Estimates, from a fitted model

Columns: ML-estimated forbidden gap [eV]; ML-estimated rigidity modulus [gigapascals]
LiGdSnS4 = 2.3 22.0
SnCdAg2S4 (Pc) = 1.9 15.1
AgGdSrS3 = 2.6 30.7
K0.95Rb0.05GdS2 = 3.8 27.2
Zn0.79Co0.21O = 3.2 43.3
Fe1.9Mn0.1O3 = 2.1 75
Ga4HgP4S = 1.9 42.8
Bi2AgClO3 (P21/m) = 2.5 17.8
Zn0.85Ca0.15O = 3.5 36.0
FeI3 = 2.6 7.8
Nd10S14O = 2.7 36.0
Gd0.92Sc0.08N = 1.3 105
LiP2 = 1.9 25.5
Sn3Te3Ir2 = 0.25 54
Hg2CuInS4 = 0.8 20.2
Mg0.1Pb0.9S = 1.0 26.0